Crystal; Space group; Method; Plasma frequency [eV]
AgTaS2; P63mc; ML-r2SCAN; 1.26